Surrogate-model predictions

estimated r2SCAN+rVV10 predicts that SnS2(0001) covered by Na2PtO2(011) has an interface separation energy of 0.59 J/m².

estimated r2SCAN+rVV10 gives AgTaF6(001) covered by Al(100) (remark: this method failed a lab check: work of separation) an interface separation energy of 0.85 J/m².

estimated r2SCAN+rVV10 gives GdSb(100) covered by Zr3AlN(010) an interface separation energy of 2.66 J/m².

estimated r2SCAN+rVV10 gives PtSi(011) covered by AlTi4N3(0001) an interface separation energy of 4.09 J/m².

estimated r2SCAN+rVV10 gives Cu2ZnSnS4(100) covered by YGa2(10-11) (remark: this method failed a lab check: work of separation) an interface separation energy of 1.58 J/m².

estimated r2SCAN+rVV10 gives Fe(110) covered by HoMg(100) an interface separation energy of 3.01 J/m².

estimated r2SCAN+rVV10 gives Nb2C(01−12) covered by Zn(0001) (remark: this method has passed no lab check, and failed one on pairs that react) a work of interfacial separation per unit area of 2.85 J/m².

estimated r2SCAN+rVV10 predicts that Pt2Ge(10-10) covered by TiSi2(001) (Fddd) has an interface separation energy of 3.61 J/m².

estimated r2SCAN+rVV10 gives Fm-3m ZrN(100) on Fm-3m Ir(100) an interface separation energy of 3.89 J/m².

estimated r2SCAN+rVV10 predicts that NbTe2(10-1) covered by LaNi2(100) has an interface separation energy of 1.65 J/m².

estimated r2SCAN+rVV10 predicts that P63/mmc Pr(0001) on Pm-3m CoAl(110) has an interface separation energy of 2.9 J/m².

estimated r2SCAN+rVV10 predicts that RuO2(101) covered by YGe3(001) has an interface separation energy of 2.18 J/m².